Machine-learning estimates, not calculations

Task: estimate the ML-estimated HSE06 result for the F–K complex (FN–KGa) in α-GaN.
Answer: binding energy Eb (isolated defects minus complex) for p-type limit, EF = Ev 1.17 eV

Task: estimate the estimated HSE06 result for the Au–K complex (Au_Si–Kᵢ) in zinc blende SiGe in F4̄3m, No. 216 (modeled as an ordered alloy).
Answer: binding energy Eb (isolated defects minus complex) for n-type limit, EF = Ec 0.91 eV

Task: estimate the estimated HSE06 result for Pd on Si's site next to Sn on Si's site in diamond cubic Si in Fd-3m (remark: shallow levels aren't counted).
Answer: charge-state transition level (0/-1) referenced to the VBM 0.97 eV

Task: estimate the ML-predicted HSE06 result for interstitial Li next to interstitial N in anatase TiO2 in I41/amd.
Answer: binding energy Eb (isolated defects minus complex) for neutral defects 1.41 eV

Q: What does ML-estimated HSE06 give for Li on Al's site next to Si on Al's site in α-Al2O3 in R-3c?
A: The binding energy Eb (isolated defects minus complex) for (Li_Al-Si_Al)⁻¹ formed from Li_Al⁻² + Si_Al⁺¹ is 1.14 eV.

Q: What does estimated r2SCAN give for Fe hopping between interstitial positions in zinc blende ZnSe (q=+1)?
A: The migration barrier is 0.38 eV.

Q: What does ML-estimated HSE06 give for the Ga–Ge complex (GaSi–GeC) in 4H-SiC (remark: shallow levels aren't counted)?
A: The charge-state transition level (0/-1) referenced to the VBM is 1.28 eV.

Task: estimate the estimated HSE06 result for an As substitutional neighboring the vanadium interstitial in diamond-cubic Ge.
Answer: binding energy Eb (isolated defects minus complex) for (As_Ge-vanadiumᵢ)⁺¹ formed from As_Ge⁺¹ + vanadiumᵢ⁰ 0.23 eV